Estimated by a model fitted to DFT

Compound	Method	Remark	Work of separation [J/m²]
hexagonal LaGa2(10-12) deposited on tetragonal MgGeAs2(001)	estimated r2SCAN+rVV10	this method failed a lab check: work of separation	2.1
Im-3m Li(100) on Pm-3m YPt3(110)	estimated r2SCAN+rVV10	-	3.5
Fd-3m MgIn2S4(100) on I-42m Cu2HgGeS4(001)	estimated r2SCAN+rVV10	-	0.5
cubic Ca2Nb2O7(110) deposited on tetragonal CuAlS2(110)	estimated r2SCAN+rVV10	-	0.9
hexagonal MnSb(10-10) deposited on orthorhombic InGaN2(100) [wurtzite (11-20)]	estimated r2SCAN+rVV10	this method failed a lab check: work of separation	1.5
tetragonal Zr3Te(110) deposited on tetragonal SrTiN2(001)	estimated r2SCAN+rVV10	this method failed a lab check: work of separation	2
cubic ScPt3(100) deposited on cubic LuS(100)	estimated r2SCAN+rVV10	-	3.8
tetragonal ZrAl3(001) deposited on tetragonal CuAlTe2(001)	estimated r2SCAN+rVV10	this method failed a lab check: work of separation	1.4
orthorhombic Cu3Sn(001) deposited on cubic CaSe(100)	estimated r2SCAN+rVV10	this method failed a lab check: work of separation	0.6
cubic LaH2(111) deposited on orthorhombic Mo2C(010)	estimated r2SCAN+rVV10	-	2.8
tetragonal Ta4N5(100) deposited on hexagonal NbB2(10-11)	estimated r2SCAN+rVV10	-	2.2
cubic YAg(100) deposited on tetragonal CoF2(100)	estimated r2SCAN+rVV10	this method failed a lab check: work of separation	3.2
hexagonal Nb4AlC3(0001) deposited on cubic NdHg(110)	estimated r2SCAN+rVV10	-	2.7
tetragonal Nb5Te4(100) deposited on W(110) (Im-3m)	estimated r2SCAN+rVV10	-	1.6
Pm-3m ErMg(110) on P2/c ScTaO4(110)	estimated r2SCAN+rVV10	this method failed a lab check: work of separation	2
hexagonal CuI(10-10) deposited on orthorhombic GeS(100)	estimated r2SCAN+rVV10	-	0.4
rhombohedral Ti2O3(11-20) deposited on cubic KCl(100)	estimated r2SCAN+rVV10	this method failed a lab check: work of separation	0.5
hexagonal Ru7B3(0001) deposited on rhombohedral Bi2Te2S(0001)	estimated r2SCAN+rVV10	this method failed a lab check: work of separation	2
Fm-3m NdTe(100) on Pnnm CuSe2(101)	estimated r2SCAN+rVV10	-	1.5
Ta(110) deposited on MoB2(01−12)	estimated r2SCAN+rVV10	this method has passed no lab check, and failed one on pairs that react	5.2
Fm-3m VH2(110) on Pnma LaLuO3(100)	estimated r2SCAN+rVV10	this method failed a lab check: work of separation	1.9
hexagonal PtSb(10-11) deposited on TiSi2(001) (Fddd)	estimated r2SCAN+rVV10	-	3.1
hexagonal Lu(0001) deposited on cubic Rb2TeCl6(100)	estimated r2SCAN+rVV10	this method failed a lab check: work of separation	0.9
Fdd2 Ba3P4(110) on Fm-3m PbS(110)	estimated r2SCAN+rVV10	-	0.9